Surrogate-model predictions

formula	theory	remark	result
hexagonal VB2(10-12)/orthorhombic InS(010)	estimated r²SCAN+rVV10	this method failed a lab check: work of separation	interface separation energy 2.62 J m-2
orthorhombic MgGeN2(100)/orthorhombic AlInN2(010) [wurtzite (10-10)]	estimated r²SCAN+rVV10	-	interface separation energy 3.64 J m-2
I4/mcm CoSn2(101) on Pm-3m ZrRu(111)	estimated r²SCAN+rVV10	-	interface separation energy 3.47 J m-2
cubic LuMg(110)/cubic ZrRu(100)	estimated r²SCAN+rVV10	-	interface separation energy 4.51 J m-2
L10 MnPt(001)/L12 HfIr3(111)	estimated r²SCAN+rVV10	-	interface separation energy 4.68 J m-2
P42/mnm RuO2(100) on Fm-3m LaTe(100)	estimated r²SCAN+rVV10	-	interface separation energy 2.91 J m-2
Pm-3m YbIn(110) on P6322 BaAl2O4(0001)	estimated r²SCAN+rVV10	this method failed a lab check: work of separation	interface separation energy 1.78 J m-2
I4/mmm NbPd3(101) on I4/mcm Ba3SiO5(112)	estimated r²SCAN+rVV10	this method failed a lab check: work of separation	interface separation energy 0.67 J m-2
tetragonal Ti2N(110)/orthorhombic NiSi(001)	estimated r²SCAN+rVV10	-	interface separation energy 4.43 J m-2
cubic Ba3SnO(100)/tetragonal NbAs(001)	estimated r²SCAN+rVV10	-	interface separation energy 2.11 J m-2
film of Na(110) on sinoite-type Si2N2O(010)	estimated r²SCAN+rVV10	this method failed its lab check	work of interfacial separation per unit area 1.41 J m-2
fcc Pt(110)/L12 VRh3(100)	estimated r²SCAN+rVV10	-	interface separation energy 5.65 J m-2
NaCl-type ThSe(100)/CaFe2O4-type SrIn2O4(001)	estimated r²SCAN+rVV10	this method failed a lab check: work of separation	interface separation energy 1.99 J m-2
orthorhombic Cs2P3(111)/tetragonal MgF2(110)	estimated r²SCAN+rVV10	-	interface separation energy 0.44 J m-2
marcasite-type CuSe2(010)/cubic RuAl(110)	estimated r²SCAN+rVV10	-	interface separation energy 2.24 J m-2
cubic Ge(111)/monoclinic TiS3(001)	estimated r²SCAN+rVV10	-	interface separation energy 0.72 J m-2